Values estimated by a neural network for known or invented materials (not simulated directly)

Compound & Symmetry & Theory & ΔE to next CB (same spin) [eV] \\
\hline
CoLuH$_6$ & R$\bar{3}$m, no. 166 & ML-r2SCAN meta-GGA & 0.82 \\
MnPbN$_3$ & P$\bar{1}$, no. 2 & ML-r²SCAN+U & 0.13 \\